Predictions of a model fitted to DFT for materials that may not exist.

[ML-DFT-r2SCAN] HfGe4O10 (Pbcn) (remark: without LO-TO splitting): top optical phonon = 872 cm-1
[ML-DFT-r2SCAN] LaVN3 (P1) (remark: without LO-TO splitting): top optical phonon = 968 cm-1
[ML-DFT-r2SCAN] SrPdIn4 (Cmcm) (remark: without LO-TO splitting): top optical phonon = 176 cm-1
[ML-r2SCAN+rVV10] Bi2SnTe4 (R3m) (remark: without LO-TO splitting): top optical phonon = 149 cm-1
[ML-r2SCAN+rVV10] ordered SrTe0.8S0.2 (Immm) (remark: without LO-TO splitting): top optical phonon = 193 cm-1
[ML-r2SCAN+rVV10] ZnMnTe2 (P-4m2) (remark: without LO-TO splitting): top optical phonon = 204 cm-1
[ML-DFT-r2SCAN] TaRu (Pm-3m) (remark: without LO-TO splitting): top optical phonon = 139 cm-1
[ML-DFT-r2SCAN] BaY2O4 (Cmce) (remark: without LO-TO splitting): top optical phonon = 613 cm-1
[ML-DFT-r2SCAN] BaPdBi3 (Pmn21) (remark: without LO-TO splitting): top optical phonon = 148 cm-1
[ML-DFT-r2SCAN] CuTi2O2(SbO4)2 (P21/c) (remark: without LO-TO splitting): top optical phonon = 852 cm-1
[ML-DFT-r2SCAN] CaSiO3 (P-1) (remark: without LO-TO splitting): top optical phonon = 1073 cm-1
[ML-DFT-r2SCAN] MoSi64 (P-43m) (remark: without LO-TO splitting): top optical phonon = 516 cm-1